Within ML-r²SCAN+rVV10, Ar(110) (Fm$\bar{3}$m) with a MoB(001) (I4$_{1}$/amd) overlayer (remark: this method failed a lab check) is found to have a work of separation of 0.20 J/m^2.
Within ML-r²SCAN+rVV10, GeO$_{2}$(100) (P4$_{2}$/mnm) with a NbRh$_{3}$(110) (Pm$\bar{3}$m) overlayer (remark: this method failed a lab check) is found to have a work of separation of 2.20 J/m^2.
CaTa$_{4}$O$_{11}$(11$\bar{2}$0) (P6$_{3}$22) with a Ga$_{2}$AsP(001) (P$\bar{4}$m2) [zincblende (100)] overlayer was studied in ML-r²SCAN+rVV10 (remark: this method failed a lab check), where its work of separation equals 0.96 J/m^2.
Within ML-r²SCAN+rVV10, AlInP$_{2}$(100) (P$\bar{4}$m2) [zincblende (110)] with a Bi$_{2}$MoO$_{6}$(120) (Pca2$_{1}$) overlayer, coincidence cell 2 (remark: this method failed a lab check) is found to have a work of separation of 1.09 J/m^2.
Mo$_{3}$Si(110) (Pm$\bar{3}$n) with a ZrH$_{2}$(101) (I4/mmm) overlayer was studied in ML-r²SCAN+rVV10 (remark: this method failed a lab check), where its work of separation equals 3.48 J/m^2.
VIr$_{3}$(110) (Pm$\bar{3}$m) with a KrF$_{2}$(112) (I4/mmm) overlayer was studied in ML-r²SCAN+rVV10 (remark: this method failed a lab check), where its work of separation equals 4.52 J/m^2.
Within ML-r²SCAN+rVV10, RuO$_{2}$(100) (P4$_{2}$/mnm) with a LuS(100) (Fm$\bar{3}$m) overlayer, coincidence cell 4 (remark: this method failed a lab check) is found to have a work of separation of 4.42 J/m^2.
SnO$_{2}$(100) (P4$_{2}$/mnm) with a HfSe$_{3}$(001) (P2$_{1}$/m) overlayer, coincidence cell 3 was studied in ML-r²SCAN+rVV10 (remark: this method failed a lab check), where its work of separation equals 0.29 J/m^2.